Estimated by a model fitted to DFT

Si2N2O in Cmc21, Al on Si's site next to Fe on Si's site; surrogate hybrid DFT (HSE06); E_b for (Al_Si–Fe_Si)^0 formed from Al_Si^0 + Fe_Si^0 (positive means attraction) 0.51 eV